Machine-learning estimates, not calculations

tetragonal chromium dioxide (110) on top of tetragonal Ba$_{2}$HfS$_{4}$(110) by estimated r2SCAN+rVV10 (remark: this method failed a lab check: work of separation) => separation work 1.32 J/m²